Output of a DFT surrogate for real and hypothetical materials (not simulated directly):

P₃Si [I4/mmm] was studied in ML-DFT-r2SCAN, where its interconnect figure of merit ρλ equals 14.3 ×10⁻¹⁶ Ω m².

NaYAuIn [P4mm] was studied in ML-DFT-r2SCAN, where its maximum plasma frequency equals 4.86 eV.

Within ML-DFT-r2SCAN, Ti₄TaAl₃ [Pmmm] is found to have a L* (CIELAB colour) of 80.2.

the MgWO₄(010)/TiN(001) interface was studied in ML-r2SCAN+rVV10, where its interface spacing equals 2.20 Å.

Within ML-DFT-r2SCAN, AgHg2BTe4 [I-4] (at 300 K) is found to have a heat-capacity-weighted relative anharmonic linewidth (% of phonon frequency) of 6.80.

MoO(CrO4) [P212121] was studied in ML-r2SCAN+U and HSE06, where its stiffness coefficient c12 equals 22 GPa.

Within ML-DFT-r2SCAN, V₄TiRu [Cmmm] is found to have a reflectance (λ = 633 nm) of 60.9 %.

Within ML-DFT-r2SCAN, InRh₇ [Fm3̄m] is found to have a luminous transmittance of a 10 nm thick film of 15.9 %.